Learned estimates of DFT results for known or invented materials (not calculations)

Calculations on Ba3LaInO6 (barium lanthanum indium oxide) in R-3c, no. 167 with ML-r2SCAN yield a static εr of 19.5. Calculations on ordered Ga0.75Al0.25P in I-42m, no. 121 with ML-r2SCAN and r2SCAN+rVV10 yield a static εr of 10.8.